Compound, Space group, Case, Method, Remark, Result
Bi₂Si₄O₁₁, P4₂/m, "(110) surface plane, from the bulk band edges", ML-HSE06, -, ionization potential 7.1 eV
Rb₂MgSe₂, Pm, -, ML-r2SCAN+rVV10, without LO-TO splitting, ω_max(Γ) 317 1/cm
"amorphous Y–Ti–Hf–P (59 at.% Y, 22 at.% Ti, 12 at.% Hf and 7 at.% P)", -, -, ML-r2SCAN, a learned potential made the glass, formation energy per atom (E_form) 0.0 eV per atom
CuSn2As3, Cc, (001) surface, ML-r2SCAN, -, r2SCAN Ead(CH₃) 0.2 eV